{"formula": "Cmc2_1 BaZnF4(010)/F-43m ZnTe(110) junction", "xc": "ML-r2SCAN+rVV10", "remark": "this method failed a lab check", "separation work [J/m2]": 0.33}
{"formula": "P6_3/mmc Cr2AlC(0001)/P-4m2 InGaP2(100) [zincblende (110)] junction", "xc": "ML-r2SCAN+rVV10", "remark": "this method failed a lab check", "separation work [J/m2]": 3.26}
{"formula": "P6/mmm LaCu2(0001)/P4_2/mnm MoO2(101) junction", "xc": "ML-r2SCAN+rVV10", "remark": "this method failed a lab check", "separation work [J/m2]": 2.65}
{"formula": "P-3m1 La2O3(0001)/C2/m As2Te3(100) junction", "xc": "ML-r2SCAN+rVV10", "remark": "this method failed a lab check", "separation work [J/m2]": 0.30}
{"formula": "Fd-3m ZnAl2S4(110)/P4_2/nmc ZrO2(101) junction", "xc": "ML-r2SCAN+rVV10", "remark": "this method failed a lab check", "separation work [J/m2]": 0.84}
{"formula": "Fm-3m BaF2(110)/Im-3m W(110) junction", "xc": "ML-r2SCAN+rVV10", "remark": "this method failed a lab check", "separation work [J/m2]": 0.86}
{"formula": "Ia-3 Ho2O3(110)/R-3m PtCoO2(01-12) junction, fit 2", "xc": "ML-r2SCAN+rVV10", "remark": "this method failed a lab check", "separation work [J/m2]": 1.37}
{"formula": "Fm-3m Au(100)/I-4 Cu2ZnSnSe4(001) junction, fit 2", "xc": "ML-r2SCAN+rVV10", "remark": "this method failed a lab check", "separation work [J/m2]": 1.31}
{"formula": "P-3m1 ZrSe2(0001)/P6_3/mmc Hf3Al3C5(0001) junction", "xc": "ML-r2SCAN+rVV10", "remark": "this method failed a lab check", "separation work [J/m2]": 1.64}
{"formula": "P6322 Ni3N(0001) on Fm-3m CeO2(111)", "xc": "ML-r2SCAN+rVV10", "remark": "this method failed a lab check", "separation work [J/m2]": 2.11}
{"formula": "R-3m NaScO2(0001) on Fd-3m LaMg2(100)", "xc": "ML-r2SCAN+rVV10", "remark": "this method failed a lab check", "separation work [J/m2]": 1.06}
{"formula": "Fm-3m Rh(111)/Fm-3m CaTe(100) junction", "xc": "ML-r2SCAN+rVV10", "remark": "this method failed a lab check", "separation work [J/m2]": 1.64}
{"formula": "Pm-3m LuMg(110)/Fddd Sc2Se3(001) junction", "xc": "ML-r2SCAN+rVV10", "remark": "this method failed a lab check", "separation work [J/m2]": 1.61}
{"formula": "Im-3m Li(100)/R-3m Bi3Se4(0001) junction", "xc": "ML-r2SCAN+rVV10", "remark": "this method failed a lab check", "separation work [J/m2]": 1.96}
{"formula": "C2/m Ga2O3(100)/Pnma LaYO3(110) junction", "xc": "ML-r2SCAN+rVV10", "remark": "this method failed a lab check", "separation work [J/m2]": 1.23}
{"formula": "F-43m TaRuSb(110) on Fm-3m Au(111)", "xc": "ML-r2SCAN+rVV10", "remark": "this method failed a lab check", "separation work [J/m2]": 2.76}
{"formula": "Fm-3m PbSe(100)/C2/m Al2O3(100) junction", "xc": "ML-r2SCAN+rVV10", "remark": "this method failed a lab check", "separation work [J/m2]": 0.40}
{"formula": "F-43m AlSb(110)/F-43m GaAs(110) junction", "xc": "ML-r2SCAN+rVV10", "remark": "this method failed a lab check", "separation work [J/m2]": 0.97}
{"formula": "P-43m Cu3NbS4(100) on I4/m Ba2CaWO6(001)", "xc": "ML-r2SCAN+rVV10", "remark": "this method failed a lab check", "separation work [J/m2]": 1.16}
{"formula": "P63/mmc Zr2InN(0001) on I4/mmm Er2O2Te(103)", "xc": "ML-r2SCAN+rVV10", "remark": "this method failed a lab check", "separation work [J/m2]": 2.06}
{"formula": "P-3c1 Mg4Nb2O9(0001)/Cmcm SnSe(010) junction", "xc": "ML-r2SCAN+rVV10", "remark": "this method failed a lab check", "separation work [J/m2]": 0.59}
{"formula": "Cmce LaOS(110)/I4/mmm Ca2ZnN2(001) junction", "xc": "ML-r2SCAN+rVV10", "remark": "this method failed a lab check", "separation work [J/m2]": 1.04}
{"formula": "Fm-3m Pt(100)/P6_3/mmc MnTe(10-10) junction", "xc": "ML-r2SCAN+rVV10", "remark": "this method failed a lab check", "separation work [J/m2]": 2.59}
{"formula": "Fm-3m ScAs(100)/Ibam Ba2ZnAs2(010) junction", "xc": "ML-r2SCAN+rVV10", "remark": "this method failed a lab check", "separation work [J/m2]": 0.72}
{"formula": "Pnma BaI2(001)/P-6m2 WC(11-20) junction, fit 2", "xc": "ML-r2SCAN+rVV10", "remark": "this method failed a lab check", "separation work [J/m2]": 0.92}
{"formula": "I4_1/amd Sn(101)/P4mm BaTiO3(100) junction", "xc": "ML-r2SCAN+rVV10", "remark": "this method failed a lab check", "separation work [J/m2]": 0.71}
{"formula": "I4_122 CdAs2(100)/P4/mbm Hf3Ge2(100) junction", "xc": "ML-r2SCAN+rVV10", "remark": "this method failed a lab check", "separation work [J/m2]": 2.51}
{"formula": "Pm-3m PdCu3(100)/P6_3/mmc MoSe2(0001) junction", "xc": "ML-r2SCAN+rVV10", "remark": "this method failed a lab check", "separation work [J/m2]": 1.14}
{"formula": "P-6m2 WN(0001)/I-42d ZnSiAs2(110) junction", "xc": "ML-r2SCAN+rVV10", "remark": "this method failed a lab check", "separation work [J/m2]": 3.37}
{"formula": "P312 SrGeTeO6(11-22)/Im-3m K(100) junction, fit 3", "xc": "ML-r2SCAN+rVV10", "remark": "this method failed a lab check", "separation work [J/m2]": 1.80}
{"formula": "Pm-3m TmTl(110)/Cmcm SnSe(010) junction", "xc": "ML-r2SCAN+rVV10", "remark": "this method failed a lab check", "separation work [J/m2]": 1.21}
{"formula": "Fm-3m ThO2(111) on Pnma GdAlO3(100), fit 3", "xc": "ML-r2SCAN+rVV10", "remark": "this method failed a lab check", "separation work [J/m2]": 1.78}